Estimated by a model fitted to DFT

When the Be–Mg complex (Be_Hf–Mg_Hf) in baddeleyite-type hafnium oxide is calculated with ML-HSE06 (remark: shallow levels aren't counted), the (−/2−) level relative to the valence band maximum is 1.59 eV.
When P on Si's site next to interstitial Mn in diamond cubic Si in Fd-3m is calculated with ML-estimated HSE06, the association energy for neutral pair from neutral constituents (> 0 is attractive) is 0.38 eV.
When the Ag–Sr complex (Ag_Sn–Sr_Sn) in alpha-tin monoxide is calculated with surrogate HSE06, the association energy for Ag_Sn• + Sr_Sn× ⇌ (Ag_Sn-Sr_Sn)• (> 0 is attractive) is 0.16 eV.
When the K–vacancy complex (K_Al–V_Al) in sapphire (alumina) is calculated with surrogate HSE06, the association energy for neutral pair from neutral constituents (> 0 is attractive) is 3.18 eV.